| crystal | symmetry | functional | result |
|---|---|---|---|
| Si (111) covered by Er5Si3 | - | ML-r²SCAN | interfacial energy 0.58 J m⁻² |
| P213 OsSi(100) on Pnnm In4Te3(010) | - | ML-r2SCAN+rVV10 with HSE06 band edges | VBM of the film relative to the substrate -0.16 eV |
| MgIn2P2Te | Imm2 | ML-HSE06 | predicted E_gap 1.73 eV |
| MgCuRh | Imma | ML-GGA-PBEsol | bulk modulus K 140 GPa |